crystal  method  remark  material density [g/cc]
a-Al$_{0.53}$Mg$_{0.33}$Si$_{0.14}$O$_{1.405}$  ML-r2SCAN+rVV10  a learned potential made the glass  3.0
amorphous Co81B11Mo8  ML-r²SCAN  a learned potential made the glass  8.8
amorphous Si59Li24Al17 oxide  ML-r2SCAN+rVV10  a learned potential made the glass  2.4
a-In$_{0.15}$Se$_{0.59}$S$_{0.26}$  ML-r2SCAN+rVV10  a learned potential made the glass  4.2
a-La$_{0.54}$Si$_{0.46}$O$_{1.73}$  ML-r2SCAN+rVV10  a learned potential made the glass  4.8
a-Si$_{0.88}$Y$_{0.06}$Na$_{0.06}$O$_{1.88}$  ML-r2SCAN+rVV10  a learned potential made the glass  2.4
amorphous Si32Zn8Se6Te54  ML-r2SCAN+rVV10  a learned potential made the glass  4.3
amorphous Sn3S82Te15  ML-r2SCAN+rVV10  a learned potential made the glass  2.9
amorphous niobium zinc boron oxynitride (Zn/(Nb+Zn+B) = 0.31, B/(Nb+Zn+B) = 0.1, N/(N+O) = 0.82)  ML-r2SCAN+rVV10  a learned potential made the glass  5.2
amorphous Al31S69  ML-r2SCAN+rVV10  a learned potential made the glass  2.4
amorphous Y89Fe9P2 oxide  ML-r2SCAN+rVV10  a learned potential made the glass  5.1
a-Zr$_{0.29}$Te$_{0.07}$S$_{0.64}$  ML-r2SCAN+rVV10  a learned potential made the glass  4.0
amorphous Sb14Se78Te8  ML-r2SCAN+rVV10  a learned potential made the glass  4.7
a-Si$_{0.04}$Sb$_{0.34}$Se$_{0.62}$  ML-r2SCAN+rVV10  a learned potential made the glass  5.0
amorphous hafnium yttrium oxynitride (Y/(Hf+Y) = 0.29, N/(N+O) = 0.34)  ML-r2SCAN+rVV10  a learned potential made the glass  8.5
amorphous Y82Al11S7 oxynitride with 44% N  ML-r2SCAN+rVV10  a learned potential made the glass  4.9
amorphous Fe29Co56Y15  ML-r²SCAN  a learned potential made the glass  7.4
amorphous Zn49Ga30Sn21 oxide  ML-r2SCAN+rVV10  a learned potential made the glass  5.8
amorphous zirconium silicon yttrium oxynitride (Si/(Zr+Si+Y) = 0.12, Y/(Zr+Si+Y) = 0.01, N/(N+O) = 0.5)  ML-r2SCAN+rVV10  a learned potential made the glass  5.3
amorphous hafnium silicon oxynitride (Si/(Hf+Si) = 0.06, N/(N+O) = 0.08)  ML-r2SCAN+rVV10  a learned potential made the glass  9.2
amorphous Zn55Ga33Sn12 oxide  ML-r2SCAN+rVV10  a learned potential made the glass  5.6
amorphous Ni69B13W18  ML-r²SCAN  a learned potential made the glass  11.5
amorphous silicon zinc oxynitride (Zn/(Si+Zn) = 0.43, N/(N+O) = 0.16)  ML-r2SCAN+rVV10  a learned potential made the glass  3.5
amorphous silicon titanium boron oxynitride (Ti/(Si+Ti+B) = 0.24, B/(Si+Ti+B) = 0.06, N/(N+O) = 0.45)  ML-r2SCAN+rVV10  a learned potential made the glass  2.9